Estimates, from a fitted model

Importantly, the ML-estimated hardness of Co2ZnWO6 is 948 HV.

Importantly, the ML-estimated band gap of SrSn0.92Fe0.08O3 is 3.56 electron-volts.

Importantly, the ML-estimated formation energy of Ge3Lu4 is -0.92 eV/atom.

Importantly, the ML-estimated band gap of Pr2Al2PdSe7 is 0.96 electron-volts.

Importantly, the ML-estimated volume modulus of Li4B10Na4S19 is 21.7 GPa.

Importantly, the ML-estimated highest phonon frequency of Ca0.89Eu0.11Ga6 is 32.9 meV.

Importantly, the ML-estimated volume modulus of Au7Ru3 is 195 GPa.

Importantly, the ML-estimated room-temperature resistivity of EuCd2Pt4 is 13.1 μΩ cm.

Importantly, the ML-estimated room-temperature resistivity of TlCr (Fm-3m) is 89 μΩ cm.

Importantly, the ML-estimated highest phonon frequency of Na4CdP2 is 41.3 meV.

Importantly, the ML-estimated band gap of AlAs0.76P0.24 is 2.21 electron-volts.

Importantly, the ML-estimated stiffness coefficient C11 of TaTiV is 179 gigapascals.